Estimates for ideal, clean interfaces

ML-r²SCAN+rVV10 predicts that a Mo3Al2C(110) (P4_132)/Li3Sb(110) (Fm-3m) junction (remark: this method failed a lab check: work of separation) has an ideal work of separation of 1.86 J/m2.
ML-r²SCAN+rVV10 predicts that a CoSi(111) (P2_13)/TiB2(0001) (P6/mmm) junction has an ideal work of separation of 5.63 J/m2.
ML-r²SCAN+rVV10 predicts that a LaMg2(100) (Fd-3m)/TmIn3(110) (Pm-3m) junction has an ideal work of separation of 2.06 J/m2.
ML-r²SCAN+rVV10 gives a PdSb2(110) (Pa-3)/Al(110) (Fm-3m) junction an ideal work of separation of 1.88 J/m2.
ML-r²SCAN+rVV10 gives an Ir(111) coating on Nb-ended Nb2AlC(0001) (211 MAX structure) (remark: this method has passed no lab check, and failed one on pairs that react) an ideal work of separation of 6.22 J/m2.
ML-r²SCAN+rVV10 gives a FeBO3(10-11) (R-3c)/InSb(110) (F-43m) junction an ideal work of separation of 0.65 J/m2.
ML-r²SCAN+rVV10 predicts that a HfO2(001) (P4_2/nmc)/ZrO2(001) (P4_2/nmc) junction has an ideal work of separation of 2.63 J/m2.
ML-r²SCAN+rVV10 gives Pm-3m NbIr3(111) on P213 RhSi(100) an ideal work of separation of 4.19 J/m2.
ML-r²SCAN+rVV10 gives a NiGe(001) (Pnma)/MnIr(110) (P4/mmm) junction an ideal work of separation of 3.46 J/m2.
ML-r²SCAN+rVV10 gives a LaNi2(100) (Fd-3m)/In(110) (I4/mmm) junction an ideal work of separation of 2.4 J/m2.
ML-r²SCAN+rVV10 gives a CaAg(001) (Cmcm)/Sc2C(0001) (P-3m1) junction an ideal work of separation of 1.74 J/m2.
ML-r²SCAN+rVV10 predicts that a ZrTe(10-10) (P-6m2)/InI(111) (Cmcm) junction (remark: this method failed a lab check: work of separation) has an ideal work of separation of 0.28 J/m2.
ML-r²SCAN+rVV10 gives a Ce(111) coating on BiOCl(001) (matlockite structure) (remark: this method failed a lab check: a work of adhesion's change between two substrates) an ideal work of separation of 1.02 J/m2.
ML-r²SCAN+rVV10 gives a BeO(0001)A (P6_3mc)/SiC2N4(111) (Pn-3m) junction an ideal work of separation of 1.19 J/m2.
ML-r²SCAN+rVV10 predicts that Pm-3m TmAu(100) on Immm CsS(101) (remark: this method failed a lab check: work of separation) has an ideal work of separation of 0.99 J/m2.
ML-r²SCAN+rVV10 predicts that a TaSi2(0001) (P6_422)/SiO2(101) (P4_12_12) junction (remark: this method failed a lab check: work of separation) has an ideal work of separation of 2.48 J/m2.
ML-r²SCAN+rVV10 predicts that I4/mmm In(001) on Pm-3m ScAl3(100) has an ideal work of separation of 1.58 J/m2.
ML-r²SCAN+rVV10 gives a Nb3B2(111) (P4/mbm)/Ta2Ni(110) (I4/mcm) junction an ideal work of separation of 5.13 J/m2.
ML-r²SCAN+rVV10 predicts that a Ti3AlN(100) (Pm-3m)/PrCd(100) (Pm-3m) junction has an ideal work of separation of 2.16 J/m2.
ML-r²SCAN+rVV10 predicts that an AgMg(110) coating on LaGaO3(010) (orthorhombic perovskite structure) (remark: this method failed a lab check: a work of adhesion's change between two substrates) has an ideal work of separation of 2.43 J/m2.
ML-r²SCAN+rVV10 gives a ScB2(11-20) (P6/mmm)/BaAg5(10-10) (P6/mmm) junction an ideal work of separation of 2.08 J/m2.
ML-r²SCAN+rVV10 gives a LuS(100) (Fm-3m)/BaTiO3(100) (P4mm) junction (remark: this method failed a lab check: work of separation) an ideal work of separation of 1.81 J/m2.
ML-r²SCAN+rVV10 gives a NdCd(100) (Pm-3m)/WC(10-10) (P-6m2) junction an ideal work of separation of 3.5 J/m2.
ML-r²SCAN+rVV10 predicts that a Sc3InN(110) (Pm-3m)/Ta3S2(010) (Aem2) junction has an ideal work of separation of 1.73 J/m2.